# Learned estimates of DFT results for real and hypothetical materials (not first-principles results)

We ran ML-DFT-HSE06 on Cl on Se's site in Cu2CdGeTe2Se2 (space group C2) (remark: further charges may be stable) and found that its transition level above valence band (0/-1) is 0.7 eV.